compound	symmetry	theory	remark	estimated band gap [eV]
CsCd4AsN2	#166	ML-HSE06	-	0.1
PbCrO4	I41/amd	ML-HSE06	-	2.9
EuSnSbO6	P312	ML-HSE06	-	3.3
Y3O3(OH)Se	#166	ML-G0W0 with spin-orbit coupling	-	3.7
LaCr4N4	I4/m	ML-HSE06	-	0.0
Ca6PbN2S	Fm-3m	ML-HSE06	-	0.6
Rb2La2CeTe6	Cc	ML-HSE06	-	1.4
Cu4Al7BiO16	#10	ML-PBE0	-	3.6
CaCN2	#62	ML-HSE06	-	5.2
Ca15HgTe8S8	C2	ML-HSEsol	-	2.2
Ba3Ge4Se	#186	ML-G0W0 with spin-orbit coupling	-	1.3
Ba21Sn10W4Se28S11	#221	ML-GW (G₀W₀@r2SCAN)	-	1.0
ordered Rb2Na0.125Li0.875NbSe4	#12	ML-HSE06	-	2.6
Ba5Bi5O13	#5	ML-HSE06	-	0.9
Hg3Te2Br2	#199	ML-HSE06	-	2.6
Sr2SmCu2SbO8	#140	ML-HSE06	4f levels left out	2.9